# Neural-network predictions (not calculations)

When a Pt(001)/V-terminated SrVO3(001) stack is calculated with ML-r2SCAN+rVV10 (remark: this method failed a lab check), the work of separation is 1.68 J/m².

When a Cu(111)/C54-structured TiSi2(010) stack is calculated with ML-r2SCAN+rVV10 (remark: this method failed a lab check), the work of separation is 3.07 J/m².

We ran ML-r2SCAN+rVV10 on a Bi(0001)/Ni2B(101) stack (remark: this method failed a lab check) and found that its work of separation is 1.87 J/m².

We ran ML-r2SCAN+rVV10 on a Ta(110)/N-terminated tungsten carbide-structured TaN(0001) stack (remark: this method failed a lab check) and found that its work of separation is 6.29 J/m².

We ran ML-r2SCAN+rVV10 on a Cu(111)/VN(110) stack (remark: this method failed a lab check) and found that its work of separation is 2.84 J/m².

When a TiN(001)/Sr2TiO4(001) stack is calculated with ML-r2SCAN+rVV10 (remark: this method failed a lab check), the work of separation is 0.90 J/m².

We ran ML-r2SCAN+rVV10 on an Au(111)/ThO2(111) stack (remark: this method failed a lab check) and found that its work of separation is 0.76 J/m².

We ran ML-r2SCAN+rVV10 on a Ni(111)/NiSi(011) stack (remark: this method failed a lab check) and found that its work of separation is 3.81 J/m².

We ran ML-r2SCAN+rVV10 on a Pd(001)/ZnF2(100) stack (remark: this method failed a lab check) and found that its work of separation is 0.66 J/m².

We ran ML-r2SCAN+rVV10 on an Ag(001)/Mo2B(101) stack (remark: this method failed a lab check) and found that its work of separation is 2.75 J/m².

We ran ML-r2SCAN+rVV10 on a Rh(001)/B-terminated HfB2(0001) stack (remark: this method failed a lab check) and found that its work of separation is 5.68 J/m².

When a Bi(0001)/ZrN(001) stack is calculated with ML-r2SCAN+rVV10 (remark: this method failed a lab check), the work of separation is 1.01 J/m².